Properties predicted by machine learning for real and hypothetical materials (not first-principles results):

* amorphous Sb34Si17Ge15Te34: ML-r²SCAN with HSE06's shift (remark: a learned potential made the glass; this method failed a lab check) estimated Eg (Tauc) 0.47 eV